We used a machine-learned model to estimate what the named method would give for every value below; these are not calculations or measurements. Some random noise has been added.

The ML-predicted r2SCAN prediction for the relaxed separation work (lower of the values for leaving the impurity on the film or on the substrate) of an interface holding 3.6 Zr atoms per square nanometre between NiAl(110) and Sc-ended aluminium diboride-type ScB2(11-21) (remark: not checked against measurements) is about 2.58 J/m2.
The table lists the ML-predicted r2SCAN segregation energy (best interface site versus semiconductor bulk, negative values favour pile-up) for the SrSi (relaxed from COD 1538529)/Si(110) heterointerface hosting Ge on the Si sublattice (remark: an idealized interface) as -0.3 eV.
Applied to NiAl(110) in contact with Y-ended YB2(11-21) (aluminium diboride structure) across an interface containing Zr at a coverage of 0.54 ML (remark: not checked against measurements), ML-predicted r2SCAN gives the work of separation as 2.9 J/m2.
Property: binding energy of the added interstitial; system: a single Pd interstitial held at a single SiV defect in Ge (remark: all defects neutral); ML-predicted HSE06 value: 3.7 eV.
In ML-predicted HSE06, the complex binding energy (sum of the two neutral formation energies minus that of the neutral pair) associated with a defect pair in SiGe, ordered as zinc blende (the real alloy is random) with Se on the Si sublattice next to the H interstitial is 1.61 eV.
Within ML-predicted r2SCAN, the best-site segregation energy (interface minus semiconductor interior) for a substitutional B atom at the interface of SiGe(110) with an overlayer of Mg (hcp) (remark: an idealized interface) comes to -0.2 eV.
Q: What is the ML-predicted HSE06 binding energy (drop in energy from two distant neutral defects to one neutral pair) for Cl at an interstitial site and a single Li atom replacing Ca in adjacent positions in the fluorite CaF2 lattice? A: 2.8 eV.
The predicted interfacial dopant segregation energy for an extra S atom between lattice sites at the interface of Si(001) with an overlayer of Hf2Pd (remark: an idealized interface), using ML-predicted r2SCAN, is -3.6 eV.
System: an extra Ti atom between lattice sites and an interstitial Sc atom in adjacent positions in the GaP (F-43m) lattice; functional: ML-predicted HSE06; defect binding energy (pair and separate parts all uncharged, positive means bound): 0.8 eV.
With exchange and correlation described by ML-predicted r2SCAN+rVV10, the relaxed separation work (lower of the values for leaving the impurity on the film or on the substrate) for a layer of Ni(111) on a substrate of cubic perovskite-type KTaO3(110) with 10.0 atoms/nm² of P sandwiched between them (remark: this method failed a lab check: a work of adhesion's change between two substrates) is 0.98 J/m².
